Properties predicted by machine learning for known or invented materials (not simulated directly).

Crystal	Symmetry	Case	Method	Surface energy σ [J/m2]
K2Li2PuS4	C2/m	(20-1) surface	ML-DFT-r2SCAN	0.34